Values estimated by a neural network for possibly hypothetical materials (not first-principles results).

AgInAl₄Te₈ (C2); ML-r2SCAN and r2SCAN+rVV10; static dielectric constant: 10
Sr4GeP4 (P1); ML-r2SCAN and r2SCAN+rVV10; static dielectric constant: 15
Ag₂InLuO₄ (P3); ML-DFT (r2SCAN); static dielectric constant: 12
PbSn₉O₂₀ (P2/m); ML-DFT (r2SCAN); static dielectric constant: 13
BaAl₄GeTe₈ (C2); ML-r2SCAN and r2SCAN+rVV10; static dielectric constant: 15
Gd₄O₅ (C2/m); ML-PBE0; static dielectric constant: 19
Ba₆Co(CN₂)₂N₃ (P-1); ML-r2SCAN and PBEsol+U; static dielectric constant: 22
AgAuO2 (C2/m); ML-DFT (r2SCAN); static dielectric constant: 10
C9H14ClNO6 (C2/c); ML-DFT (r2SCAN); static dielectric constant: 4.3
K₂CuAs (Cmcm); ML-r2SCAN and r2SCAN+rVV10; static dielectric constant: 10
Ca₃MgTiWO₉ (P6₃mc); ML-DFT (r2SCAN); static dielectric constant: 21
Ac₂InSbO₇ (Imma); ML-DFT (r2SCAN); static dielectric constant: 18